# Neural-network predictions for materials that may not exist (not calculations)

ML-r²SCAN run on TiRuIr₆ (Fm3̄m) finished: bulk-to-shear modulus ratio = 1.52
ML-r²SCAN run on Ni₇GeAu₂₄ (P4/nmm) finished: bulk-to-shear modulus ratio = 6.40
ML-r²SCAN run on LaCuRhAs2 (P4/nmm) finished: bulk-to-shear modulus ratio = 2.49
ML-r²SCAN+rVV10 run on Y₉Bi₄Sb₂PS₂ (Cmcm) finished: bulk-to-shear modulus ratio = 1.60
ML-r²SCAN run on Na₂Pd₂US₄ (C2/m) finished: bulk-to-shear modulus ratio = 2.64
ML-r²SCAN run on YbBO₃ (Pnma) finished: bulk-to-shear modulus ratio = 2.18
ML-r²SCAN run on WCrSi4 (C2/m) finished: bulk-to-shear modulus ratio = 1.111
ML-r²SCAN run on NdSc₂Pd₉ (R3̄m) finished: bulk-to-shear modulus ratio = 3.33
ML-r²SCAN run on Ta₂₄Nb₃GaRu₁₂ (P1̄) finished: bulk-to-shear modulus ratio = 2.30
ML-r²SCAN run on MnAu₂Sn₃ (R3̄c) finished: bulk-to-shear modulus ratio = 2.72
ML-r²SCAN run on Mn₇Ru₆ (C2) finished: bulk-to-shear modulus ratio = 1.98
ML-r²SCAN run on B₂O₃ (R3̄) finished: bulk-to-shear modulus ratio = 1.146